ML estimates:

ML-r2SCAN+rVV10 and r2SCAN gives TeS (space group C2) an intensity of the strongest infrared line of 68 km/mol.
ML-r2SCAN meta-GGA predicts that MgAuF5 (space group Pbcm) has an intensity of the strongest infrared line of 382 km/mol.
ML-r2SCAN+rVV10 and r2SCAN gives InSbS2 (space group Pnma) an intensity of the strongest infrared line of 524 km/mol.
ML-r2SCAN meta-GGA predicts that K2Rh2Ga2P4O16(OH)2 (space group P-1) has an intensity of the strongest infrared line of 2614 km/mol.
ML-r2SCAN meta-GGA gives Ag2HfTiO5 (space group Cmcm) an intensity of the strongest infrared line of 2370 km/mol.
ML-r2SCAN+rVV10 and r2SCAN predicts that TeS3O4 (space group P212121) has an intensity of the strongest infrared line of 1057 km/mol.
ML-r2SCAN meta-GGA predicts that BaZnS2 (space group P3121) has an intensity of the strongest infrared line of 300 km/mol.
ML-r2SCAN meta-GGA predicts that Ba3CaMg4O8 (space group R3) has an intensity of the strongest infrared line of 1817 km/mol.
ML-r2SCAN meta-GGA predicts that Ag2NiF4 (space group C2/m) has an intensity of the strongest infrared line of 259 km/mol.
ML-r2SCAN meta-GGA predicts that SrCaMg6Te8 (space group Cm) has an intensity of the strongest infrared line of 667 km/mol.
ML-r2SCAN+U and HSE06 predicts that BaCo2(PO4)2 (space group P21/c) has an intensity of the strongest infrared line of 1630 km/mol.
ML-r2SCAN+U and HSE06 predicts that magnesium pyrovanadate (space group P21/c) has an intensity of the strongest infrared line of 1677 km/mol.